Machine-learning estimates, not calculations

monoclinic zirconium oxide (P2_1/c), interstitial tin (Sn_i) diffusion, monoclinic, q=+2 by surrogate r²SCAN → migration barrier 2.41 eV
orthorhombic yttrium(III) fluoride (Pnma), interstitial palladium (Pd_i) diffusion, orthorhombic, q=+2 by ML-estimated r²SCAN → migration barrier 1.79 eV
cubic carborundum (F-43m), interstitial indium (In_i) diffusion, 3C, q=+3 by surrogate r²SCAN → migration barrier 3.19 eV
monoclinic hafnium dioxide (P2_1/c), migration of the In_Hf–V_Hf pair, monoclinic, q=-5 by ML-predicted HSE → migration barrier 2.4 eV
cubic yttrium(III) oxide (Ia-3), interstitial nitrogen (N_i) diffusion, bixbyite, q=+1 by ML-r²SCAN → migration barrier 1.74 eV
tetragonal titanium(IV) oxide (I4_1/amd), interstitial tantalum (Ta_i) diffusion, anatase, q=+3 by estimated HSE → migration barrier 1.8 eV
cubic yttrium aluminium garnet (Ia-3d), migration of the C_O–V_O pair, garnet, q=-2 by ML-HSE → migration barrier 3.67 eV
cubic zinc(II) sulfide (F-43m), interstitial vanadium diffusion, zinc-blende, q=+3 by ML-estimated r²SCAN → migration barrier 1.31 eV
gallium monoarsenide, interstitial chromium (Cr_i) diffusion, q=+2 by ML-estimated r²SCAN → migration barrier 0.7 eV
cubic dicopper oxide (Pn-3m), interstitial tantalum (Ta_i) diffusion, cuprite, q=+3 by estimated r²SCAN → migration barrier 0.93 eV
MgO (Fm-3m), B migration by the interstitial mechanism, rock-salt, charge +1 by estimated r²SCAN → migration barrier 1.84 eV
ZrSiO4 (I41/amd), Ta migration by the interstitial mechanism, zircon-type, charge +2 by estimated r²SCAN → migration barrier 0.46 eV
rhombohedral lithium metatantalate (R3c), migration of the Te_O–V_O pair, rhombohedral, q=0 by ML-estimated r²SCAN → migration barrier 3.69 eV
cubic boron monoarsenide (F-43m), interstitial chromium (Cr_i) diffusion, zinc-blende, q=+2 by ML-HSE → migration barrier 2.07 eV
monoclinic gallia (C2/m), migration of the Cu_Ga–V_Ga pair, β-phase, q=-4 by ML-predicted r²SCAN → migration barrier 1.96 eV
hexagonal trisilicon tetranitride (P6_3/m), interstitial antimony (Sb_i) diffusion, β-phase, q=+1 by ML-estimated r²SCAN → migration barrier 0.11 eV